Surrogate-model predictions

surrogate r2SCAN+rVV10 gives the TiW(111) [bcc (111)]/Cu$_{3}$Al(100) interface a work of separation of 3.48 J/m². surrogate r2SCAN+rVV10 predicts that P63/mmc Ti2AlN(0001) on I4/mcm Zr2Si(101) has a work of separation of 3.6 J/m². surrogate r2SCAN+rVV10 gives the TiRu(111)/TlInTe$_{2}$(100) interface (remark: this method failed a lab check: work of separation) a work of separation of 2.36 J/m². surrogate r2SCAN+rVV10 gives the NaNO$_{3}$(10$\bar{1}$1)/Ta$_{2}$O$_{5}$(100) interface a work of separation of 0.58 J/m². surrogate r2SCAN+rVV10 gives the ZrIr$_{3}$(111)/ZrRh$_{3}$(111) interface a work of separation of 5.63 J/m². surrogate r2SCAN+rVV10 predicts that Pm-3m Fe4N(100) on P4/nmm AcOBr(001) (remark: this method failed a lab check: work of separation) has a work of separation of 0.48 J/m². surrogate r2SCAN+rVV10 predicts that the PbSe(100)/BPO$_{4}$(100) interface has a work of separation of 0.29 J/m². surrogate r2SCAN+rVV10 predicts that Fm-3m YN(100) on Cmc21 K2Se3(010) has a work of separation of 0.7 J/m². surrogate r2SCAN+rVV10 predicts that the Ni(110)/In(101) interface has a work of separation of 3.02 J/m². surrogate r2SCAN+rVV10 gives the TiSe$_{2}$(0001)/SrPd$_{2}$(100) interface a work of separation of 1.41 J/m². surrogate r2SCAN+rVV10 gives the Sr$_{2}$Si(001)/ZnO(11$\bar{2}$0) interface a work of separation of 1.43 J/m². surrogate r2SCAN+rVV10 gives I41/amd Sn(110) on I-42d CdSnP2(101) (remark: this method failed a lab check: work of separation) a work of separation of 0.97 J/m². surrogate r2SCAN+rVV10 gives the La$_{2}$BiO$_{2}$(103)/Nd(0001) interface a work of separation of 1.58 J/m². surrogate r2SCAN+rVV10 gives the Ti$_{2}$O(10$\bar{1}$0)/Ta$_{2}$N(10$\bar{1}$0) interface a work of separation of 4.6 J/m². surrogate r2SCAN+rVV10 gives the Nb(111)/trigonal SiO$_{2}$(10$\bar{1}$0) interface (remark: this method failed a lab check: work of separation) a work of separation of 3 J/m². surrogate r2SCAN+rVV10 gives the BaZrN$_{2}$(001)/KSnAs(10$\bar{1}$0) interface a work of separation of 0.95 J/m². surrogate r2SCAN+rVV10 predicts that CuPd(110) in contact with Ca-ended orthorhombic perovskite-type CaTiO$_{3}$(010) (remark: this method failed a lab check: a work of adhesion's change between two substrates) has a work of separation of 1.09 J/m². surrogate r2SCAN+rVV10 predicts that the PtCoO$_{2}$(0001)/CaPtF$_{6}$(01$\bar{1}$2) interface (remark: this method failed a lab check: work of separation) has a work of separation of 1.82 J/m². surrogate r2SCAN+rVV10 predicts that CuPd(110) on Al2SiO5(001) (andalusite structure) (remark: this method failed a lab check: a work of adhesion's change between two substrates) has a work of separation of 0.91 J/m². surrogate r2SCAN+rVV10 gives Fd-3m Ge(110) on I4/mcm BaTe2(112) a work of separation of 0.88 J/m². surrogate r2SCAN+rVV10 predicts that Fm-3m LaSb(100) on Pmc21 AlGaN2(010) [wurtzite (10-10)] (remark: this method failed a lab check: work of separation) has a work of separation of 1.23 J/m². surrogate r2SCAN+rVV10 predicts that Zr(0001) on MgB2(10−11) (aluminium diboride structure) (remark: this method has passed no lab check, and failed one on pairs that react) has a work of separation of 3.93 J/m². surrogate r2SCAN+rVV10 gives the Gd$_{3}$BiO$_{3}$(20$\bar{1}$)/GeF$_{2}$(100) interface a work of separation of 1.48 J/m². surrogate r2SCAN+rVV10 gives the Ta(110)/La$_{2}$TiO$_{5}$(001) interface (remark: this method failed a lab check: work of separation) a work of separation of 2 J/m².